These calculated values have been blurred a little, so none is exact

Q: What does approximate hybrid DFT (HSE06) give for interstitial K ($\mathrm{K_{i}}$) diffusion in titanium oxide TiO$_{2}$ (P4$_{2}$/mnm, tetragonal) (rutile, q = +1)?
A: The migration barrier height along [0 0 1] is 1.73 eV.